Surrogate-model predictions

Within ML-estimated r2SCAN+rVV10, Er(0001) [P6_3/mmc] grown on HfSi(110) [Pnma] is found to have a W_sep of 2.76 J m-2.

Within ML-estimated r2SCAN+rVV10, AuZn(100) [Pm-3m] grown on NiSb2(101) [Pnnm] is found to have a W_sep of 1.82 J m-2.

Within ML-estimated r2SCAN+rVV10, Pm-3m PrCd(111) on P-3m1 MgO2H2(0001) (remark: this method failed a lab check: work of separation) is found to have a W_sep of 0.92 J m-2.

Within ML-estimated r2SCAN+rVV10, CdZnTe2(100) [P-4m2] [zincblende (110)] grown on RbCaF3(110) [Pm-3m] is found to have a W_sep of 0.68 J m-2.

TaN-ended ε-Fe2N-structured Ta2N(−12−11) covered by Sc(0001) was studied in ML-estimated r2SCAN+rVV10 (remark: this method has passed no lab check, and failed one on pairs that react), where its W_sep equals 3.72 J m-2.

IrO2(101) [P4_2/mnm] grown on Be(10-10) [P6_3/mmc] was studied in ML-estimated r2SCAN+rVV10, where its W_sep equals 4.17 J m-2.

Within ML-estimated r2SCAN+rVV10, Fm-3m YSb(100) on I4/mmm SnF4(001) (remark: this method failed a lab check: work of separation) is found to have a W_sep of 0.92 J m-2.

Within ML-estimated r2SCAN+rVV10, Ti3AlC(110) [Pm-3m] grown on Ta2N(11-2-1) [P-31m] is found to have a W_sep of 4.35 J m-2.

Within ML-estimated r2SCAN+rVV10, wolframite-structured InTaO4(010) covered by Pd(111) (remark: this method failed a lab check: a work of adhesion's change between two substrates) is found to have a W_sep of 1.42 J m-2.

Within ML-estimated r2SCAN+rVV10, R-3m Sb(01-15) on Pm-3m AuZn(100) is found to have a W_sep of 1.18 J m-2.

Yb(111) [Fm-3m] grown on ScB2(0001) [P6/mmm] was studied in ML-estimated r2SCAN+rVV10, where its W_sep equals 3.87 J m-2.

Fd-3m LaRh2(111) on Fd-3m TiW(111) [bcc (111)] was studied in ML-estimated r2SCAN+rVV10, where its W_sep equals 3.88 J m-2.

Within ML-estimated r2SCAN+rVV10, Pm-3m LaPb3(110) on I23 Bi12GeO20(110) (remark: this method failed a lab check: work of separation) is found to have a W_sep of 1.57 J m-2.

Co2AlSi2(0001) [P-3m1] grown on ZrNi3(0001) [P6_3/mmc] was studied in ML-estimated r2SCAN+rVV10, where its W_sep equals 3.77 J m-2.

Th(111) [Fm-3m] grown on CaMg2Sb2(0001) [P-3m1] was studied in ML-estimated r2SCAN+rVV10 (remark: this method failed a lab check: work of separation), where its W_sep equals 1.24 J m-2.

P-6m2 NbN(10-10) on Pna21 BiInO3(110) was studied in ML-estimated r2SCAN+rVV10 (remark: this method failed a lab check: work of separation), where its W_sep equals 1.12 J m-2.

RbTbSe2(11-20) [R-3m] grown on Pr2O2S(0001) [P-3m1] was studied in ML-estimated r2SCAN+rVV10, where its W_sep equals 0.69 J m-2.

Cu(100) [Fm-3m] grown on LaN(100) [Fm-3m] was studied in ML-estimated r2SCAN+rVV10 (remark: this method failed a lab check: work of separation), where its W_sep equals 1.7 J m-2.

CdP2(100) [Pna2_1] grown on CuBr(110) [F-43m] was studied in ML-estimated r2SCAN+rVV10, where its W_sep equals 0.71 J m-2.

Within ML-estimated r2SCAN+rVV10, SrRuO3(100) [Pnma] grown on La(0001) [P6_3/mmc] is found to have a W_sep of 3.86 J m-2.

Within ML-estimated r2SCAN+rVV10, Mg(10-11) [P6_3/mmc] grown on AlNbO4(110) [C2/m] (remark: this method failed a lab check: work of separation) is found to have a W_sep of 1.38 J m-2.

Within ML-estimated r2SCAN+rVV10, KBr(110) [Fm-3m] grown on OsSi(110) [P2_13] is found to have a W_sep of 0.7 J m-2.

Within ML-estimated r2SCAN+rVV10, CrB-structured YSi(010) covered by Sr(111) (remark: this method has passed no lab check, and failed one on pairs that react) is found to have a W_sep of 1.15 J m-2.

Within ML-estimated r2SCAN+rVV10, KAuO2(011) [Pmmm] grown on HfSiO4(101) [I4_1/amd] is found to have a W_sep of 0.99 J m-2.

Within ML-estimated r2SCAN+rVV10, I4/mmm MoSi2(101) on R-3m CuRhO2(01-12) (remark: this method failed a lab check: work of separation) is found to have a W_sep of 2.61 J m-2.

Within ML-estimated r2SCAN+rVV10, I-42d CuInSe2(110) on Fd-3m MgAl2O4(110) is found to have a W_sep of 0.92 J m-2.

Au(100) [Fm-3m] grown on Zn2SnO4(001) [Imma] [spinel (100)] was studied in ML-estimated r2SCAN+rVV10 (remark: this method failed a lab check: work of separation), where its W_sep equals 1.32 J m-2.

baryte-structured BaSO4(100) covered by Ca(111) was studied in ML-estimated r2SCAN+rVV10 (remark: this method failed a lab check: a work of adhesion's change between two substrates), where its W_sep equals 1.03 J m-2.

Within ML-estimated r2SCAN+rVV10, CuAlTe2(001) [I-42d] grown on Ca4As2O(101) [I4/mmm] is found to have a W_sep of 0.67 J m-2.

RuO2(110) [P4_2/mnm] grown on Cu2CdSnTe4(001) [I-42m] was studied in ML-estimated r2SCAN+rVV10 (remark: this method failed a lab check: work of separation), where its W_sep equals 0.78 J m-2.

Within ML-estimated r2SCAN+rVV10, TbHg(110) [Pm-3m] grown on Pt2Si(100) [I4/mmm] is found to have a W_sep of 2.99 J m-2.

FeNi3(110) [Pm-3m] grown on Cu3Al(100) [Pmmn] was studied in ML-estimated r2SCAN+rVV10, where its W_sep equals 3.48 J m-2.